Properties predicted by machine learning for materials that may not exist (not simulated directly).

- trirutile VTa2O6: ML-HSE06, on the structure from r2SCAN+U clamped-ion dielectric permittivity ε(∞) 5.73
- orthorhombic Ti2ErNaO6 [Pmn2_1]: ML-r2SCAN clamped-ion dielectric permittivity ε(∞) 5.53